README: all listed values are machine-learned estimates of what the stated method would give and should not be cited as calculations or measurements. Some random noise has been added.

Note on a single F atom replacing Ge and Sr substituting for Ge side by side in germanium: binding energy (energy released when two neutral defects form a neutral pair) with ML-estimated HSE06 is about 3.5 eV.
If ML-estimated HSE06 is used for a vacancy whose nearest neighbours include one Sn in Si after capturing an extra Co atom between lattice sites, the resulting interstitial binding energy (relative to the existing neutral cluster and a distant neutral interstitial, positive if bound) is 2.9 eV.
Q: What is the ML-estimated HSE06 interstitial binding energy (relative to the existing neutral cluster and a distant neutral interstitial, positive if bound) for the dopant-decorated vacancy TeV in silicon after capturing one Pd atom in an interstitial position? A: 3.69 eV.
Result for a single Al atom replacing Si next to H substituting for Ge in SiGe, ordered as zinc blende (the real alloy is random) (remark: all defects neutral), ML-estimated HSE06 level, defect-pair binding energy: 1.02 eV.
Result for one Na atom in an interstitial position attached to a complex of one vacancy and three S on adjoining lattice sites in silicon (remark: all defects neutral), ML-estimated HSE06 level, interstitial-to-cluster binding energy: 3.1 eV.
According to ML-estimated HSE06, the pairing energy (isolated neutral defects minus neutral pair, positive if bound) for an extra Fe atom between lattice sites immediately neighbouring the Sr-on-Si substitution in SiGe equals 2.20 eV.
The ML-estimated HSE06 value of the overall binding energy for a single SnCV defect in Ge (Fd-3m) (remark: all defects neutral) is 0.68 eV.
Result for the nearest-neighbour pair of one Be atom in place of a host Si atom and an interstitial Ta atom in Si, ML-estimated HSE06 level, pairing energy (isolated neutral defects minus neutral pair, positive if bound): 2.61 eV.
The pair stabilization energy (energy saved by combining two neutral defects into a neutral complex) for Al at a site normally held by Ge in the first coordination shell of an interstitial H atom in germanium, according to ML-estimated HSE06, is 1.41 eV.
For the overall binding energy of a single Sb2Ga2V defect in Ge (remark: all defects neutral), ML-estimated HSE06 yields 4.6 eV.
Going by ML-estimated HSE06, the neutral-state binding energy for a pair of adjacent defects in germanium comprising the Al interstitial and a single Fe interstitial should be 1.8 eV.
With ML-estimated HSE06, the total binding energy for a vacancy whose nearest neighbours include three In and one Te in Si (remark: all defects neutral) is 7.8 eV.
ML-estimated HSE06 binding energy (separated minus paired, all defects neutral) for the nearest-neighbour configuration of an extra S atom between lattice sites and one O atom in place of a host Si atom in silicon: 2.96 eV.
The ML-estimated HSE06 result for the attachment energy (one extra neutral interstitial joining a neutral cluster, positive if bound) of silicon containing an interstitial Cu atom attached to a single S3V defect is about 1.8 eV.
When a dopant-vacancy complex of composition S3CV in silicon (remark: all defects neutral) is treated with ML-estimated HSE06, the overall binding energy is 9.5 eV.
The ML-estimated HSE06 result for the binding energy (drop in energy from two distant neutral defects to one neutral pair) of germanium containing Cu substituting for Ge and a single Pd interstitial as nearest neighbours is 1.4 eV.
